Ta on AlGaN2(000-1) by ML-r2SCAN with HSE06 band edges (remark: this method failed a lab check) -> Schottky barrier height for electrons 1.5 eV
monoclinic MnSn5Rh2 (C2/c) by ML-r2SCAN -> predicted band gap 0.0 eV
a-Si–Ti–Al–O (26.8 at.% Si, 5.7 at.% Ti, 1 at.% Al and 66.5 at.% O) by ML-r2SCAN (remark: a learned potential made the glass) -> formation energy per atom (ΔEf) -3.0 eV/atom
Nb3In/InP (100) Schottky contact by ML-r2SCAN with HSE06 band edges (remark: this method failed a lab check) -> Schottky barrier height for electrons 0.3 eV